A fitted model's guesses for known or invented materials (not first-principles results).

C12H14F2Br2Pb [P21/c, monoclinic] by ML-r²SCAN+rVV10 -> rigidity modulus 5.5 GPa
CuIrZrSc [F-43m, cubic] by ML-DFT (r2SCAN) -> rigidity modulus 45.5 GPa